{"compound": "triclinic C₁₄H₁₂N₂O₃", "space_group": "P-1, #2", "system": "(110) surface, from the bulk band edges", "method": "ML-r2SCAN", "ionization energy [eV]": 5.5}
{"compound": "cubic V(110) contact on hexagonal AlN(11-20)", "method": "ML-r2SCAN+rVV10 with HSE06 band edges", "remark": "this method failed a lab check", "electron barrier [eV]": 2.3}
{"compound": "Ag₂₈Si₇Se₆₅ glass (at.%)", "method": "ML-r2SCAN+rVV10", "remark": "a learned potential made the glass", "density [g/cm³]": 5.7}
{"compound": "triclinic Sr₃CaNi₂Mo₂O₁₂", "space_group": "P1, #1", "method": "ML-HSE06", "electronic permittivity": 4.7}
{"compound": "hexagonal LaZn₅(0001) deposited on cubic CdF₂(110)", "method": "ML-r2SCAN+rVV10", "remark": "this method failed a lab check", "work of separation [J/m²]": 1.7}
{"compound": "hexagonal barium aluminum oxide", "space_group": "P6₃, #173", "system": "(10-12) surface", "method": "ML-r2SCAN+rVV10", "surface energy [J/m2]": 1.6}
{"compound": "K2Ga2O(PO4)2", "space_group": "P-1", "method": "ML-r2SCAN", "hole mass [m_e]": 13}
{"compound": "trigonal barium monoselenide", "space_group": "P3₂21, #154", "system": "at T = 300 K", "method": "ML-r2SCAN+rVV10", "isotopically pure lattice thermal conductivity [W/(m K)]": 2.6}